Compound & Theory & Remark & Volumetric mass density [g/cm³] \\
\hline
amorphous Ga14Ge13Te52Se21 & ML-r²SCAN+rVV10 & a learned potential made the glass & 5.2 \\
melt-quenched amorphous Hf$_{28}$Sn$_{22}$Ge$_7$Sb$_{43}$ & ML-r²SCAN+rVV10 & a learned potential made the glass & 8.4 \\
amorphous Mo51B49 oxynitride with 50% N & ML-r²SCAN+rVV10 & a learned potential made the glass & 4.4 \\
melt-quenched amorphous 63ZnO–23.5In$_2$O$_3$–13.6SnO$_2$ (mol%) & ML-r²SCAN+rVV10 & a learned potential made the glass & 6.3 \\
melt-quenched amorphous 84.2ZnO–5.3Al$_2$O$_3$–10.5TeO$_2$ (mol%) & ML-r²SCAN+rVV10 & a learned potential made the glass & 5.3 \\
a-Mo$_{69}$W$_{21}$Al$_{10}$ & ML-r²SCAN & a learned potential made the glass & 11.2 \\
amorphous Al13Sb2Te57S28 & ML-r²SCAN+rVV10 & a learned potential made the glass & 4.7 \\
amorphous Sn47Ga43Zn10 oxide & ML-r²SCAN+rVV10 & a learned potential made the glass & 6.1 \\
melt-quenched amorphous As$_{30}$Si$_{14}$Te$_{56}$ & ML-r²SCAN+rVV10 & a learned potential made the glass & 4.9 \\
melt-quenched amorphous In$_{49}$As$_5$Te$_{25}$Se$_{21}$ & ML-r²SCAN+rVV10 & a learned potential made the glass & 5.9 \\
a-Fe$_{69}$Nb$_{21}$Zr$_{10}$ & ML-r²SCAN & a learned potential made the glass & 7.8 \\
melt-quenched amorphous 78TiO$_2$–22Ga$_2$O$_3$ (mol%) & ML-r²SCAN+rVV10 & a learned potential made the glass & 4.3 \\
amorphous As31Ge11Te58 & ML-r²SCAN+rVV10 & a learned potential made the glass & 5.3 \\
melt-quenched amorphous Al$_{0.9}$Hf$_{0.1}$O$_{0.635}$N$_{0.61}$ & ML-r²SCAN+rVV10 & a learned potential made the glass & 4.0 \\
melt-quenched amorphous Si$_{0.47}$La$_{0.22}$P$_{0.17}$B$_{0.14}$O$_{1.433}$N$_{0.315}$ & ML-r²SCAN+rVV10 & a learned potential made the glass & 3.5 \\
amorphous Zn58La42 oxide & ML-r²SCAN+rVV10 & a learned potential made the glass & 6.0 \\
melt-quenched amorphous Zr$_{39}$N$_{50}$Ta$_7$Al$_4$ & ML-r²SCAN & a learned potential made the glass & 6.7 \\
melt-quenched amorphous Al$_{14}$Te$_{37}$S$_{49}$ & ML-r²SCAN+rVV10 & a learned potential made the glass & 4.0 \\
a-Co$_{81}$B$_{16}$Si$_3$ & ML-r²SCAN & a learned potential made the glass & 8.4 \\
amorphous S71Bi29 oxide & ML-r²SCAN+rVV10 & a learned potential made the glass & 4.5 \\
melt-quenched amorphous Zr$_{0.47}$Al$_{0.32}$Hf$_{0.21}$O$_{0.92}$N$_{0.613}$ & ML-r²SCAN+rVV10 & a learned potential made the glass & 6.0 \\
melt-quenched amorphous 74.2HfO$_2$–25.8Y$_2$O$_3$ (mol%) & ML-r²SCAN+rVV10 & a learned potential made the glass & 7.8 \\
melt-quenched amorphous 58.2La$_2$O$_3$–23.6Ta$_2$O$_5$–12.7TeO$_2$–5.5ZrO$_2$ (mol%) & ML-r²SCAN+rVV10 & a learned potential made the glass & 6.7 \\
amorphous Co80Si8La12 & ML-r²SCAN & a learned potential made the glass & 7.8 \\